Predictions of a model fitted to DFT for possibly hypothetical materials:

We ran ML-r2SCAN on the (211) surface of RbNpSBr4 [P4/n] and found that its surface energy σ is 0.11 J m⁻².
When Te as a dilute alloying solute in La [P63/mmc, #194] is calculated with ML-r2SCAN, the E_sol relative to the pure solute element is -2.41 eV.
When KBi2CuSe4 [Cmc21] is calculated with ML-HSE06, the estimated energy gap is 1.17 eV.
When the (100) surface of Y3AlAs [Pm-3m] is calculated with ML-r²SCAN+rVV10, the workfunction is 3.38 eV.
We ran ML-r2SCAN on TiAl deposited on Si(100), with O segregated at the interface and found that its γ_int is -0.46 J m⁻².
We ran ML-r2SCAN on La2Pd4SbAs3 [P-4m2, #115] and found that its bulk modulus is 111 GPa.
We ran ML-r2SCAN on NaGaGe2O6 [Pmc21, #26] and found that its hole effective mass is 6.8 m_0.
When germanium-tellurium-selenium glass (20 at.% Ge, 14 at.% Te and 66 at.% Se) is calculated with ML-r²SCAN+D3 (remark: a learned potential made the glass), the formation energy per atom is -0.08 eV/atom.
We ran an ML model of a learned potential on arsenic-antimony-selenium glass (11 at.% As, 13 at.% Sb and 76 at.% Se) and found that its specific mass is 4.57 g/cc.
When Er2ScAl6Ga9Pd [I-42d] is calculated with ML-PBEsol (remark: 4f levels left out), the estimated energy gap is 0.00 eV.
We ran ML-r²SCAN+rVV10 with HSE06 band edges on Pmc21 ScAlN2(110) [wurtzite (10-10)] on a Fd-3m C(110) substrate, lattice match 3 and found that its valence band offset Ev(ScAlN2) − Ev(C) is -1.14 eV.
When Zr2Cr3Fe [C2/m, #12] is calculated with ML-r2SCAN, the bare plasma frequency ωpl is 2.45 eV.
When Al2TeSCl2 [Cm] is calculated with ML-r²SCAN+rVV10, the hole effective mass is 1.03 m_0.
We ran ML-HSE06 with spin–orbit coupling on an Al0.875Ga0.125As0.3125Sb0.6875/Hg0.25Zn0.75S0.0625Se0.9375 heterostructure grown on GaAs0.0625Sb0.9375(001) (remark: this method failed a lab check) and found that its conduction band offset Ec(Hg0.25Zn0.75S0.0625Se0.9375) − Ec(Al0.875Ga0.125As0.3125Sb0.6875) is -1.00 eV.
We ran ML-r²SCAN+rVV10 with HSE06 band edges on the monolayer HfSe2/ZrC(100) interface (remark: this method failed a lab check) and found that its electron Schottky barrier is 0.17 eV.
We ran an ML model of a learned potential on Si16.8Al16.1Y3.7O63.4 glass and found that its specific mass is 2.77 g/cc.